Machine-learning estimates, not calculations

A complex of Na replacing a Hf atom and an extra, interstitial H atom in m-HfO2 was studied in ML-HSE06, where its complex binding energy for total charge -2 equals 1.38 eV.